{"formula": "LaCuP", "sg": "P63mc", "case": "(10-10) surface", "xc": "ML-r2SCAN", "γ_surf [J/m2]": 1.2}
{"formula": "a-Ga₇₂Si₁₅Te₁₃", "xc": "ML-r2SCAN+D3", "remark": "a learned potential made the glass", "formation energy per atom [eV/atom]": -0.3}